# Surrogate-model predictions for known or invented materials (not calculations)

ML-r²SCAN with hybrid band edges run on SiGe with a Be0.9Ti0.1O1.1 overlayer (remark: a learned potential made the glass; this method failed a lab check) finished: conduction band discontinuity (Be0.9Ti0.1O1.1 relative to SiGe) = 2.11 eV
ML-r²SCAN with hybrid band edges run on 4H-SiC with a Dy2O3 overlayer (remark: a learned potential made the glass; this method failed a lab check; 4f levels left out) finished: conduction band discontinuity (Dy2O3 relative to 4H-SiC) = -0.31 eV